Machine-learning estimates, not calculations

1. theta-Al2O3 (C2/m), C_O-Cl_O pair: ML-HSE06 association energy for C_O(-2) + Cl_O(+1) → C_O–Cl_O(-1) 2.04 eV